| Crystal | Symmetry | Method | Shear modulus [GPa] |
|---|---|---|---|
| AgAu2Pb | No. 225 | ML-r²SCAN+rVV10 | 12.8 |
| B2Rh3Sc | No. 191 | ML-DFT-r2SCAN | 117 |
| Ce2Ga2K3ScSe9 | No. 8 | ML-r²SCAN+rVV10 | 18.4 |
| Na2Pt2Pd | P-3m1 | ML-r²SCAN+rVV10 | 36.0 |